formula; functional; remark; result
PbHf₀.₅Sn₀.₅O₃/CaSnO₃ interface on BiLuO₃(001); an ML model of a dielectric-dependent hybrid + SOC; this method failed a lab check; CBM of CaSnO₃ relative to PbHf₀.₅Sn₀.₅O₃ -0.4 eV
BaHf₀.₅Ti₀.₅O₃/Ba₀.₅Sr₀.₅Zr₀.₇₅Sn₀.₂₅O₃ interface on Ba₀.₅Ca₀.₅SnO₃(001); an ML model of a dielectric-dependent hybrid + SOC; this method failed a lab check; CBM of Ba₀.₅Sr₀.₅Zr₀.₇₅Sn₀.₂₅O₃ relative to BaHf₀.₅Ti₀.₅O₃ 1.4 eV
K₀.₅Ag₀.₅TaO₃/La₀.₅Y₀.₅Al₀.₇₅Ga₀.₂₅O₃ interface on CaTiO₃(001); an ML model of a dielectric-dependent hybrid + SOC; this method failed a lab check; CBM of La₀.₅Y₀.₅Al₀.₇₅Ga₀.₂₅O₃ relative to K₀.₅Ag₀.₅TaO₃ 3.1 eV
β-Al₁.₂₅Ga₀.₇₅O₃/β-Al₀.₅In₀.₂₅Ga₁.₂₅O₃ interface on β-Al₀.₂₅Ga₁.₇₅O₃(−201); an ML model of a dielectric-dependent hybrid + SOC; this method failed a lab check; CBM of β-Al₀.₅In₀.₂₅Ga₁.₂₅O₃ relative to β-Al₁.₂₅Ga₀.₇₅O₃ -0.8 eV
KNbO₃/Sr₀.₅Pb₀.₅ZrO₃ interface on NdGaO₃(001); an ML model of a dielectric-dependent hybrid + SOC; this method failed a lab check; CBM of Sr₀.₅Pb₀.₅ZrO₃ relative to KNbO₃ 2.1 eV
Ca₀.₅Pb₀.₅HfO₃/LaScO₃ interface on Ba₀.₅Ca₀.₅ZrO₃(001); an ML model of a dielectric-dependent hybrid + SOC; this method failed a lab check; CBM of LaScO₃ relative to Ca₀.₅Pb₀.₅HfO₃ 0.7 eV
β-Al₁.₂₅Ga₀.₇₅O₃/β-Al₁.₅In₀.₅O₃ interface on β-Al₁.₂₅In₀.₅Ga₀.₂₅O₃(−201); an ML model of a dielectric-dependent hybrid + SOC; this method failed a lab check; CBM of β-Al₁.₅In₀.₅O₃ relative to β-Al₁.₂₅Ga₀.₇₅O₃ 0.0 eV
β-Ga₂O₃/β-Al₀.₅In₀.₅GaO₃ interface on β-AlIn₀.₂₅Ga₀.₇₅O₃(001); an ML model of a dielectric-dependent hybrid + SOC; this method failed a lab check; CBM of β-Al₀.₅In₀.₅GaO₃ relative to β-Ga₂O₃ -0.1 eV
Ba₀.₅Pb₀.₅SnO₃/YInO₃ interface on AgTaO₃(001); an ML model of a dielectric-dependent hybrid + SOC; this method failed a lab check; CBM of YInO₃ relative to Ba₀.₅Pb₀.₅SnO₃ 1.8 eV
K₀.₅Na₀.₅Ta₀.₅Sb₀.₅O₃/NaNbO₃ interface on KNbO₃(001); an ML model of a dielectric-dependent hybrid + SOC; this method failed a lab check; CBM of NaNbO₃ relative to K₀.₅Na₀.₅Ta₀.₅Sb₀.₅O₃ -1.3 eV
Sr₀.₅Pb₀.₅Sn₀.₅Ti₀.₅O₃/LaAl₀.₅Sc₀.₅O₃ interface on PbTi₀.₅Ge₀.₅O₃(001); an ML model of a dielectric-dependent hybrid + SOC; this method failed a lab check; CBM of LaAl₀.₅Sc₀.₅O₃ relative to Sr₀.₅Pb₀.₅Sn₀.₅Ti₀.₅O₃ 1.8 eV
β-In0.25Ga1.75O3/β-Al1.25Ga0.75O3 on β-Al0.75Ga1.25O3(001); an ML model of a dielectric-dependent hybrid + SOC; this method failed a lab check; CBM of β-Al₁.₂₅Ga₀.₇₅O₃ relative to β-In₀.₂₅Ga₁.₇₅O₃ 1.4 eV
PbSnO3/Ba0.5Ca0.5HfO3 on KTaO3(001); an ML model of a dielectric-dependent hybrid + SOC; this method failed a lab check; CBM of Ba₀.₅Ca₀.₅HfO₃ relative to PbSnO₃ 2.0 eV
BaZr0.5Sn0.5O3/PbHf0.75Sn0.25O3 on SrTi0.5Ge0.5O3(001); an ML model of a dielectric-dependent hybrid + SOC; this method failed a lab check; CBM of PbHf₀.₇₅Sn₀.₂₅O₃ relative to BaZr₀.₅Sn₀.₅O₃ -2.3 eV
SrZr0.25Sn0.75O3/KTaO3 on KTaO3(001); an ML model of a dielectric-dependent hybrid + SOC; this method failed a lab check; CBM of KTaO₃ relative to SrZr₀.₂₅Sn₀.₇₅O₃ -1.4 eV
AgTaO₃/Sr₀.₅Ca₀.₅SnO₃ interface on SrTiO₃(001); an ML model of a dielectric-dependent hybrid + SOC; this method failed a lab check; CBM of Sr₀.₅Ca₀.₅SnO₃ relative to AgTaO₃ 0.4 eV
β-Al0.75In0.25GaO3/β-Al0.5In0.5GaO3 on β-In0.25Ga1.75O3(010); an ML model of a dielectric-dependent hybrid + SOC; this method failed a lab check; CBM of β-Al₀.₅In₀.₅GaO₃ relative to β-Al₀.₇₅In₀.₂₅GaO₃ -0.6 eV
β-Al₁.₅Ga₀.₅O₃/β-Al₀.₇₅Ga₁.₂₅O₃ interface on β-Ga₂O₃(001); an ML model of a dielectric-dependent hybrid + SOC; this method failed a lab check; CBM of β-Al₀.₇₅Ga₁.₂₅O₃ relative to β-Al₁.₅Ga₀.₅O₃ -0.6 eV
β-In₀.₅Ga₁.₅O₃/β-Al₁.₂₅In₀.₅Ga₀.₂₅O₃ interface on β-Al₀.₅Ga₁.₅O₃(010); an ML model of a dielectric-dependent hybrid + SOC; this method failed a lab check; CBM of β-Al₁.₂₅In₀.₅Ga₀.₂₅O₃ relative to β-In₀.₅Ga₁.₅O₃ 0.9 eV
SrSnO₃/Sr₀.₅Pb₀.₅ZrO₃ interface on PrScO₃(001); an ML model of a dielectric-dependent hybrid + SOC; this method failed a lab check; CBM of Sr₀.₅Pb₀.₅ZrO₃ relative to SrSnO₃ 1.4 eV
LaAlO₃/NaSbO₃ interface on Na₀.₅Ag₀.₅SbO₃(001); an ML model of a dielectric-dependent hybrid + SOC; this method failed a lab check; CBM of NaSbO₃ relative to LaAlO₃ -2.7 eV
β-AlGaO₃/β-Al₀.₂₅In₀.₂₅Ga₁.₅O₃ interface on β-Al₀.₂₅In₀.₅Ga₁.₂₅O₃(−201); an ML model of a dielectric-dependent hybrid + SOC; this method failed a lab check; CBM of β-Al₀.₂₅In₀.₂₅Ga₁.₅O₃ relative to β-AlGaO₃ -0.6 eV
AgNbO3/Sr0.5Pb0.5Sn0.5Ge0.5O3 on KNbO3(001); an ML model of a dielectric-dependent hybrid + SOC; this method failed a lab check; CBM of Sr₀.₅Pb₀.₅Sn₀.₅Ge₀.₅O₃ relative to AgNbO₃ 0.1 eV
BaSnO₃/LaSc₀.₇₅In₀.₂₅O₃ interface on SrZrO₃(001); an ML model of a dielectric-dependent hybrid + SOC; this method failed a lab check; CBM of LaSc₀.₇₅In₀.₂₅O₃ relative to BaSnO₃ 3.7 eV